Machine-learning estimates, not calculations

* TaN-terminated Ta₂N(101̄1)/Zr(0001) interface: surrogate r2SCAN+rVV10 (remark: this method has passed no lab check, and failed one on pairs that react) work of separation 3.79 J/m²
* AgCoO₂(0001)/SnO₂(101) interface: surrogate r2SCAN+rVV10 work of separation 1.89 J/m²